Estimated by a model fitted to DFT

| crystal | functional | remark | work of separation [J/m²] |
|---|---|---|---|
| film of tetragonal Ba3SiO5(112) on orthorhombic BaNb2O6(010) | ML-r2SCAN+rVV10 | - | 0.69 |
| film of orthorhombic BaPd(010) on orthorhombic KO(110) | ML-r2SCAN+rVV10 | this method failed a lab check: work of separation | 0.75 |